formula & theory & Schottky barrier to the conduction band [eV] \\
\hline
W(110)/orthorhombic perovskite-structured YAlO$_3$(001) & ML-r2SCAN+rVV10 with HSE06 band edges & 3.13 \\
Ag(001)/antifluorite-structured Na$_2$O(111) & ML-r2SCAN+rVV10 with HSE06 band edges & 2.37 \\
Sn(100)/rhombohedral trifluoride-structured AlF$_3$(01$\bar{1}$2) & ML-r2SCAN+rVV10 with HSE06 band edges & 1.61 \\
TiAl(101)/SiO$_2$(110) (rutile type) & ML-r2SCAN+rVV10 with HSE06 band edges & 3.37 \\
Ta(110) on LaAlO3(10−10) (rhombohedral perovskite structure) & ML-r2SCAN+rVV10 with HSE06 band edges & 1.38 \\
La(111)/orthorhombic perovskite-structured NaTaO$_3$(010) & ML-r2SCAN+rVV10 with HSE06 band edges & 0.01 \\
CuAu(101)/rutile-structured MgF$_2$(110) & ML-r2SCAN+rVV10 with HSE06 band edges & 3.19 \\
CuPd(110) on MgF2(110) (rutile structure) & ML-r2SCAN+rVV10 with HSE06 band edges & 3.24 \\